formula & functional & remark & threshold voltage shift ΔV$_{th}$ [V] \\
\hline
amorphous SiO$_2$–HfO$_2$ dielectric stack incorporating a layer of Ta–Pm–O with cation fractions of 75% Ta and 25% Pm & ML-DFT-r2SCAN & a learned potential made the glass; this method failed a lab check; the HfO2 is largely crystalline & -0.21 \\
amorphous SiO$_2$–HfO$_2$ dielectric stack incorporating a layer of Ga–Pb–O with cation fractions of 75% Ga and 25% Pb & ML-DFT-r2SCAN & a learned potential made the glass; this method failed a lab check; the HfO2 is largely crystalline & -0.27 \\